Task: estimate the ML model of a learned potential result for amorphous As26Se47S27.
Answer: density 3.7 g/cm³

Q: What does ML-HSE give for CeDyCs<sub>2</sub>Se<sub>4</sub> in P-3m1 (remark: 4f levels left out)?
A: The estimated band gap is 2.7 eV.

Q: What does ML-HSE06 with spin–orbit coupling give for Si0.03125Ge0.96875/Si0.25Ge0.71875Sn0.03125 on InAs(001) (remark: this method failed a lab check)?
A: The hole barrier from the first layer into the second is 0.1 eV.

Q: What does ML-r²SCAN give for Pt5GeSb in Fmmm?
A: The plasma frequency is 3.9 eV.

Task: estimate the ML model of the study of adsorption in HSE06+D4 (starting from r2SCAN's structures) result for NiMg<sub>6</sub>(100) surface in P-1.
Answer: adsorption energy of OH by HSE06+D4 -1.9 eV

Task: estimate the ML-HSEsol result for SnMg<sub>3</sub>Ag<sub>24</sub>Cl<sub>32</sub> in Pm-3m.
Answer: estimated band gap 1.9 eV

Task: estimate the ML-r2SCAN with HSE06 band edges result for GaN(000-1) covered by RhSi (remark: this method failed a lab check).
Answer: electron barrier 0.5 eV

Task: estimate the ML model of a dielectric-dependent hybrid with spin–orbit coupling result for β-Al0.5Ga1.5O3/β-Al1.25In0.5Ga0.25O3 on β-Al1.5In0.5O3(010) (remark: this method failed a lab check).
Answer: hole barrier from the first layer into the second 0.2 eV